ML estimates for known or invented materials (not first-principles results)

Fm-3m CoSi2(111) on Cmcm Ta3N5(001) was studied in ML-r2SCAN+rVV10 with HSE06 band edges (remark: this method failed a lab check), where its n-type barrier height equals 0.22 eV.